1. YScZn2As2O2 in R3m: ML-HSE06 estimated band gap 1.4 eV
2. rhombohedral Sb2SnTe4 in R3m, No. 160: ML-r2SCAN and r2SCAN+rVV10 electronic dielectric constant 32
3. Ba4SnSiS8 in Pmc21: ML-r2SCAN+rVV10 (remark: without LO-TO splitting) highest-frequency Γ mode without LO–TO splitting 526 1/cm
4. tetragonal AlBi3Pd12 in P4/mmm, No. 123: ML-r²SCAN estimated band gap 0.0 eV
5. ReO3(110)/W(110) interface: ML-r2SCAN+rVV10 (remark: this method failed a lab check) interfacial work of separation 2.8 J/m²
6. orthorhombic Rh5ZnZr6 in Immm, No. 71: ML-r²SCAN K_0 161 GPa
7. monoclinic C3Co6Ru9Sc3Si2 in P2/m, No. 10: ML-HSE06 estimated band gap 0.0 eV
8. a-Cr21In21Ti58: ML-r²SCAN (remark: a learned potential made the glass) mass density (ρ) 5.7 g/cm³